ML estimates for possibly hypothetical materials (not first-principles results):

With ML-r2SCAN, we obtain for CaAg [Pnma] an electron-phonon resistivity at 300 K of 12.1 μΩ cm.
Calculations on BaRu$_{2}$P$_{2}$ (barium ruthenium phosphide) [I4/mmm, tetragonal] with ML-PBEsol with spin–orbit coupling yield an electron-phonon resistivity at 300 K of 24.3 μΩ cm.
Calculations on Cu4Sn [I4/m] with ML-r2SCAN yield an electron-phonon resistivity at 300 K of 5.9 μΩ cm.
Calculations on Ta2CrBe2 [P4/mbm] with ML-PBEsol with spin–orbit coupling yield an electron-phonon resistivity at 300 K of 40.1 μΩ cm.
Calculations on Au$_{5}$ZnSb (gold zinc antimonide) [P4/mmm, tetragonal] with ML-r2SCAN yield an electron-phonon resistivity at 300 K of 15.4 μΩ cm.
With ML-r2SCAN, we obtain for intermetallic SrCu$_{5}$ [P6/mmm, hexagonal] an electron-phonon resistivity at 300 K of 8.9 μΩ cm.
With ML-r2SCAN, we obtain for Al1 Co1 Cr2 Dy1 Rh2 [Cc, monoclinic] an electron-phonon resistivity at 300 K of 98 μΩ cm.
Calculations on Ca2PdAu [P21/m] with ML-PBEsol yield an electron-phonon resistivity at 300 K of 10.3 μΩ cm.